Surrogate-model predictions for real and hypothetical materials

When amorphous SiAlLaMgOx (Si:Al:La:Mg = 66:22:8:4) is calculated with ML-DFT-r2SCAN (remark: a learned potential made the glass), the form. energy is -3.02 eV per atom.

When the LaSc0.25Ga0.75O3/Bi0.5La0.5ScO3 heterojunction on Sr0.5Ca0.5SnO3(001) is calculated with an ML model of a dielectric-dependent hybrid+SOC (remark: this method failed a lab check), the conduction-band offset (La0.5Bi0.5ScO3 minus LaGa0.75Sc0.25O3) is -1.64 eV.